Properties predicted by machine learning for known or invented materials (not calculations)

Ca2As2O7 (R-3m) by ML-r2SCAN => shear modulus of elasticity 54 GPa
Cu4CdZnSn2S8 (P-1) by ML-HSE06 => estimated energy band gap 1.13 eV
amorphous Ge10Si8S82 by ML-r2SCAN+D3 (remark: a learned potential made the glass) => formation energy per atom -0.19 eV atom⁻¹
amorphous SiO2/HfO2 with an oxide layer of 75% Sn and 25% Ba by ML-r2SCAN (remark: a learned potential made the glass; this method failed a lab check; the HfO2 is largely crystalline) => ΔVth -0.442 V
CsYSe4 (P4/nbm, No. 125), (001) facet by ML-r2SCAN+rVV10 => valence band maximum below the vacuum level 1.21 eV
VInSb3 (I4mm) by ML-r2SCAN (remark: without LO-TO splitting) => highest Γ-point phonon frequency 239 1/cm
amorphous Si65Ni35 oxynitride with 48% N by ML-r2SCAN (remark: a learned potential made the glass) => ε(0) 8.1
GaAlF6 (R-3, No. 148), zirconium-for-aluminum substitution (ZrAl) by ML-HSE06 (remark: further charges may be stable) => E(+/0) - E_VBM 7.44 eV
a-Si-Y-O-N (cation ratio Si:Y = 62:38, N/(N+O) = 0.4) by ML-r2SCAN+rVV10 (remark: a learned potential made the glass) => elastic modulus 125 GPa
K2Li2Gd4Nb2O13 (C2/c) by ML-r2SCAN => compression modulus 93 GPa
Ca3US3O3 (Fdd2) by ML-r2SCAN => electron effective mass 18.4 m_0
Hf5Sn3 on Si(110) by ML-r2SCAN => interface energy E_int 0.17 J m⁻²